Estimates, from a fitted model

Properties of Ni0.8Pd0.2 (Fm-3m, #225)
ML-estimated longitudinal sound velocity: 5.4 km/s